Pd2P2O7 (C2/c, #15); ML-r2SCAN meta-GGA; band gap E_g neglecting spin-orbit coupling (r2SCAN): 1.18 eV
Y4Si2B (Pbam, #55); ML-r2SCAN meta-GGA; volume per atom: 23.0 A^3/atom
Pb2Mn2MoO9 (P-1, #2); ML-r2SCAN+U and HSE06; ε_ionic: 17.6
Ba6Lu4Sc2NbInO18 (P2/c, #13); ML-r2SCAN meta-GGA; electron effective mass along the c axis: 2.27 m_e
V2IrZn (F-43m, #216); ML-r2SCAN meta-GGA; interband part of Im ε(ω) at a photon energy of 1 eV: 13.6
orthorhombic palladium monosilicide (111) on C15 ZrW2(100); ML-r2SCAN+rVV10; contact potential difference Φ(film) − Φ(substrate): 0.74 eV
Ta2Co5Al (Pbam); ML-r2SCAN meta-GGA; Fermi-level DOS including spin-orbit effects: 0.230 per eV per atom
GaGeAs (P4/nmm, #129); ML-r2SCAN meta-GGA; ε″(633 nm): 9.0